{"compound": "tetragonal Ba3 Ga2 O6", "space_group": "I4/mmm", "method": "ML-r2SCAN", "conduction-band effective mass [m₀]": 0.4}
{"compound": "hexagonal As6 Ba1 In2 Sr6", "space_group": "P63/mcm", "method": "ML-r²SCAN+rVV10", "conduction-band effective mass [m₀]": 0.5}
{"compound": "orthorhombic F7 In1 Na2 Sr1", "space_group": "Pnma", "method": "ML-r2SCAN", "conduction-band effective mass [m₀]": 0.7}
{"compound": "monoclinic Ba1 O8 Te1 V2", "space_group": "P21/c", "method": "ML-r2SCAN", "conduction-band effective mass [m₀]": 8}
{"compound": "CrInFeSbO8", "space_group": "C2/m", "method": "ML-r²SCAN+U", "conduction-band effective mass [m₀]": 3}
{"compound": "KSrLaWO6", "space_group": "C2/c", "method": "ML-r²SCAN+U", "conduction-band effective mass [m₀]": 1.3}
{"compound": "orthorhombic Bi2 Ni1 O5", "space_group": "Pbam", "method": "ML-r2SCAN", "conduction-band effective mass [m₀]": 1.0}
{"compound": "rhombohedral Nb1 O6 Ra2 Y1", "space_group": "R-3", "method": "ML-r2SCAN", "conduction-band effective mass [m₀]": 0.8}
{"compound": "monoclinic F4 V1 Yb1", "space_group": "P21/c", "method": "ML-r²SCAN+U", "conduction-band effective mass [m₀]": 2.0}
{"compound": "rhombohedral Gd8 Ho3 I4 O16 Yb1", "space_group": "R-3", "method": "ML-r2SCAN", "conduction-band effective mass [m₀]": 26}
{"compound": "monoclinic Co3 O21 Si5 V4", "space_group": "P21", "method": "ML-r²SCAN+U", "conduction-band effective mass [m₀]": 23}
{"compound": "GeMn2O4", "space_group": "P21/c", "method": "ML-r2SCAN", "conduction-band effective mass [m₀]": 0.4}
{"compound": "orthorhombic Cd1 Mn3 O8 Si2", "space_group": "Pmn21", "method": "ML-r2SCAN", "conduction-band effective mass [m₀]": 0.4}
{"compound": "orthorhombic B4 Ba1 Te7", "space_group": "Pmn21", "method": "ML-r2SCAN", "conduction-band effective mass [m₀]": 0.6}
{"compound": "monoclinic As2 Br1 Nd5 O10", "space_group": "C2/m", "method": "ML-r2SCAN", "conduction-band effective mass [m₀]": 1.0}
{"compound": "rhombohedral ordered Ca0.75Sr0.25Cl2", "space_group": "R-3m", "method": "ML-r²SCAN+rVV10", "conduction-band effective mass [m₀]": 0.8}
{"compound": "orthorhombic Cl3 K1 Sn1", "space_group": "P212121", "method": "ML-r²SCAN+rVV10", "conduction-band effective mass [m₀]": 1.2}
{"compound": "Al2Se2S", "space_group": "C2/m", "method": "ML-r²SCAN+rVV10", "conduction-band effective mass [m₀]": 0.5}
{"compound": "orthorhombic Na1 O3 Rb2 Y1", "space_group": "Cmme", "method": "ML-r2SCAN", "conduction-band effective mass [m₀]": 0.5}
{"compound": "monoclinic K1 Se1 Tl1", "space_group": "P21/m", "method": "ML-r²SCAN+rVV10", "conduction-band effective mass [m₀]": 0.4}
{"compound": "TlAsF4", "space_group": "P21", "method": "ML-r2SCAN", "conduction-band effective mass [m₀]": 1.4}
{"compound": "cubic F6 K2 Na1 Sb1", "space_group": "Fm-3m", "method": "ML-r2SCAN", "conduction-band effective mass [m₀]": 1.6}
{"compound": "triclinic ordered Cd0.125Zn1.875TaN3", "space_group": "P1", "method": "ML-r2SCAN", "conduction-band effective mass [m₀]": 0.7}
{"compound": "rhombohedral ordered Ta0.5Nb1.5O3", "space_group": "R-3", "method": "ML-r2SCAN", "conduction-band effective mass [m₀]": 3}